Read every value below as a machine-learned estimate of what the stated method would give, not as a calculation or measurement. Some random noise has been added.

This section concerns the Li_i defect at an interface site in the TiAl3/Si(111) stack (remark: an idealized interface), whose dopant segregation energy (best interface site relative to the semiconductor interior, negative if the interface is preferred) in estimated r2SCAN is about -1.1 eV.
The relaxed interfacial work of separation that estimated r2SCAN assigns to an overlayer of Mo(110) on ScB2(10-11) (aluminium diboride structure) with an amount of N equivalent to 0.75 ML at the buried interface (remark: not checked against measurements) is 3.41 J/m2.
Density functional theory with estimated r2SCAN puts the relaxed work of separation (cost per unit area of detaching the film, with the impurity on the more favourable face) for an interface holding S at 9.4 atoms per nm² between Cu(111) and Li2SiO3(100) (lithium metasilicate structure) (remark: not checked against measurements) at 0.2 J/m2.
The table lists the estimated HSE06 binding energy (energy released when two neutral defects form a neutral pair) for one B atom in place of a host Cu atom directly beside one Bi atom in place of a host O atom in Cu2O (Pn-3m) as about 1.3 eV.
As for an interface between PdGa (relaxed from COD 8103055) and Si(110) containing the Pd interstitial (remark: an idealized interface), the bulk-to-interface transfer energy (dopant energy at the best interface site minus that in the semiconductor) with estimated r2SCAN comes out at -1.55 eV.
What does estimated HSE06 give for the binding energy (drop in energy from two distant neutral defects to one neutral pair) of a single La atom replacing Ga paired with vanadium at a site normally held by Ga at nearest-neighbour distance in InGaZnO4? 0.7 eV.
In estimated HSE06, the total neutral-cluster binding energy associated with a monovacancy with two Bi and one As substituted in its first shell in Ge (Fd-3m) is about 4.9 eV.
What does estimated HSE06 give for the pair binding energy of Pd occupying one Si site adjacent to Ca on a host lattice site in silicon (remark: all defects neutral)? about 2.11 eV.
We consider the In(101)/rock salt-type VC(001) interface with Mg impurities at 7.0e14 cm⁻² (remark: not checked against measurements), for which the estimated r2SCAN relaxed film-substrate work of separation is 1.1 J/m2.
Estimated r2SCAN segregation energy for the Lu3Si5 (AlB2 type with ordered vacancies)/Si(111) interface with interstitial Li (remark: an idealized interface): about 0.0 eV.
At the estimated r2SCAN+rVV10 level, the relaxed work of separation (cost per unit area of detaching the film, with the impurity on the more favourable face) for the In(101)/ScB2(10-11) (aluminium diboride structure) interface with F at 0.89 monolayer coverage (remark: this method has passed no lab check, and failed one on pairs that react) is about 0.7 J/m2.
The predicted pair stabilization energy (energy saved by combining two neutral defects into a neutral complex) for a single Sr atom replacing Te paired with a single Mn adatom at nearest-neighbour distance in monolayer MoTe2, using estimated HSE06, is about 1.3 eV.
With estimated r2SCAN+rVV10, the relaxed work of separation for the Zr(0001)/Sc2O3(110) (bixbyite structure) stack with an amount of S equivalent to 1.13 ML between the layers (remark: this method failed a lab check: a work of adhesion's change between two substrates) is 0.65 J/m².
